Estimates for ideal, clean interfaces

We ran estimated r2SCAN+rVV10 on PrMg(100) [Pm-3m]/TiSe(10-10) [P6_3/mmc] and found that its interfacial work of separation is 1.71 J/m². When Ge2Sb2Te5(0001) [P-3m1]/Ga4GeO8(20-1) [C2/m] is calculated with estimated r2SCAN+rVV10, the interfacial work of separation is 0.29 J/m². We ran estimated r2SCAN+rVV10 on PtAl(100) [P2_13]/TlErS2(0001) [R-3m] (remark: this method failed a lab check: work of separation) and found that its interfacial work of separation is 0.49 J/m². When VTc(110) [Pm-3m]/TiB2(0001) [P6/mmm] is calculated with estimated r2SCAN+rVV10, the interfacial work of separation is 5.85 J/m². We ran estimated r2SCAN+rVV10 on Pd(111) [Fm-3m]/In(001) [I4/mmm] and found that its interfacial work of separation is 3.13 J/m². We ran estimated r2SCAN+rVV10 on ThN(111) [Fm-3m]/NdAlO3(10-11) [R-3c] (remark: this method failed a lab check: work of separation) and found that its interfacial work of separation is 1.82 J/m². When Y5Si3(10-10) [P6_3/mcm]/NaMgAs(101) [P4/nmm] is calculated with estimated r2SCAN+rVV10 (remark: this method failed a lab check: work of separation), the interfacial work of separation is 1.48 J/m². We ran estimated r2SCAN+rVV10 on TaIr3(100) [Pm-3m]/KLaO2(0001) [R-3m] (remark: this method failed a lab check: work of separation) and found that its interfacial work of separation is 0.59 J/m². When InP(100) [F-43m]/FeS2(100) [Pa-3] is calculated with estimated r2SCAN+rVV10, the interfacial work of separation is 1.03 J/m². When Mo(110) [Im-3m]/Hf5Ge3(10-10) [P6_3/mcm] is calculated with estimated r2SCAN+rVV10, the interfacial work of separation is 4.95 J/m². We ran estimated r2SCAN+rVV10 on the interface between Ce(111) and ZnO(10−10) (remark: this method failed a lab check: a work of adhesion's change between two substrates) and found that its interfacial work of separation is 2.04 J/m². When Ir2P(110) [Fm-3m]/CoGe2(201) [Cmce] is calculated with estimated r2SCAN+rVV10, the interfacial work of separation is 3.2 J/m². When Pd3S(001) [Cmcm]/Pd(100) [Fm-3m] is calculated with estimated r2SCAN+rVV10, the interfacial work of separation is 2.74 J/m². We ran estimated r2SCAN+rVV10 on TaNi3(010) [Pmmn]/Co2FeAl(110) [Fm-3m] and found that its interfacial work of separation is 4.39 J/m². We ran estimated r2SCAN+rVV10 on RbDyO2(0001) [R-3m]/MoTe2(0001) [P6_3/mmc] and found that its interfacial work of separation is 0.28 J/m². When La2Zr2O7(110) [Fd-3m]/HfPdSn(110) [F-43m] is calculated with estimated r2SCAN+rVV10, the interfacial work of separation is 1.28 J/m². We ran estimated r2SCAN+rVV10 on I41md TaP(001) on I4/mmm Gd2BiO2(103) and found that its interfacial work of separation is 3.1 J/m². When Pm-3m LaMg(110) on Pm-3m CuAu3(111) is calculated with estimated r2SCAN+rVV10, the interfacial work of separation is 2.81 J/m². We ran estimated r2SCAN+rVV10 on P63/mmc Os(0001) on Fm-3m Li3Sb(110) (remark: this method failed a lab check: work of separation) and found that its interfacial work of separation is 2.26 J/m². We ran estimated r2SCAN+rVV10 on BaAg2(011) [Imma]/KMnF3(111) [Pm-3m] (remark: this method failed a lab check: work of separation) and found that its interfacial work of separation is 0.98 J/m². We ran estimated r2SCAN+rVV10 on I4/mmm SrGa4(101) on I4/mcm CoSn2(101) and found that its interfacial work of separation is 1.48 J/m². We ran estimated r2SCAN+rVV10 on LaPb3(110) [Pm-3m]/ZnSe(110) [F-43m] (remark: this method failed a lab check: work of separation) and found that its interfacial work of separation is 0.74 J/m². When I41/amd Zr9S2(101) on R-3m Sr2NI(10-14) is calculated with estimated r2SCAN+rVV10 (remark: this method failed a lab check: work of separation), the interfacial work of separation is 1.37 J/m². When MgMoO4(010) [C2/m]/Sr4P2O(001) [I4/mmm] is calculated with estimated r2SCAN+rVV10, the interfacial work of separation is 0.48 J/m². We ran estimated r2SCAN+rVV10 on NbAs2(20-1) [C2/m]/Hf2N2S(01-11) [P-3m1] (remark: this method failed a lab check: work of separation) and found that its interfacial work of separation is 1.78 J/m². We ran estimated r2SCAN+rVV10 on TaIr3(111) [Pm-3m]/Cd(0001) [P6_3/mmc] and found that its interfacial work of separation is 2.65 J/m². We ran estimated r2SCAN+rVV10 on InP(110) [F-43m]/Pb2ZrTiO6(100) [I4mm] [perovskite (110)] and found that its interfacial work of separation is 0.98 J/m². We ran estimated r2SCAN+rVV10 on YSi2(001) [I4_1/amd]/NbN(10-11) [P-6m2] and found that its interfacial work of separation is 3.11 J/m². We ran estimated r2SCAN+rVV10 on YGa2(0001) [P6/mmm]/ZrSi(001) [Cmcm] and found that its interfacial work of separation is 2.38 J/m². When P3121 AlAsO4(01-12) on Fd-3m C(110) is calculated with estimated r2SCAN+rVV10, the interfacial work of separation is 1.55 J/m². We ran estimated r2SCAN+rVV10 on TaAs2(10-1) [C2/m]/Cu3Al(100) [Pmmn] and found that its interfacial work of separation is 1.82 J/m². We ran estimated r2SCAN+rVV10 on YbIn(110) [Pm-3m]/LaSn3(100) [Pm-3m] and found that its interfacial work of separation is 1.56 J/m².